Properties predicted by machine learning for possibly hypothetical materials:

Crystal, Symmetry, Functional, Daylight through a 10 nm film [%]
Ni9 Pd1 Zr2, P4/mmm, ML-DFT-r2SCAN, 15.3
Ga1 Hf1 In2 Pt2, P42/mmc, ML-DFT-r2SCAN, 26.1
Y2ZnCuGa4, Amm2, ML-DFT-r2SCAN, 18.7
Al1 Hf1 Ni2, Fm-3m, ML-DFT-r2SCAN, 34.4
Cu2 Ir9 Sr1, I41/amd, ML-DFT-r2SCAN, 12.9
C2 In1 Mn4 Se1, P-6m2, ML-DFT-r2SCAN, 23.1
Nb2 O2 Pd1 Se4, C2/m, ML-r2SCAN+rVV10, 41.0
YCoNi4, Cmmm, ML-DFT-r2SCAN, 20.8
Ga4 Sc2 Y1, I4/mmm, ML-DFT-r2SCAN, 28.3
Au4 Sn1 Y5, I4/m, ML-r2SCAN+rVV10, 37.0
Ba2 Co1 Pd2, Immm, ML-DFT-r2SCAN, 31.3
Ba1 Ni2, P63/mmc, ML-DFT-r2SCAN, 29.6
La3 Pd1 Pt3, R-3, ML-DFT-r2SCAN, 29.6
Al6 Cu4 Sr1, P-6m2, ML-DFT-r2SCAN, 17.0
MgZr3ZnSi4, C2/m, ML-DFT-r2SCAN, 22.8
Cu3 Ga4 Zn2, Fmmm, ML-DFT-r2SCAN, 13.0
Al3 Ge4 Mg1 Sr2, P-4m2, ML-DFT-r2SCAN, 22.3
Ag6 Co1 Cu2, P-3m1, ML-DFT-r2SCAN, 34.1
Sn6Mg23S, Fm-3m, ML-DFT-r2SCAN, 12.5
As1 Ca2 Mg1 O6, Fm-3m, ML-DFT-r2SCAN, 96
Ge5ScS6, C2/m, ML-DFT-r2SCAN, 21.5
Mg2 Ni9 P1 Sr3, P-6m2, ML-DFT-r2SCAN, 31.2
Ag3 Cu3 Pd3 Pt6 Tl1, P4/mmm, ML-DFT-r2SCAN, 24.7
Ba2 Mg4 Pt3 Ru1, P-4m2, ML-DFT-r2SCAN, 30.0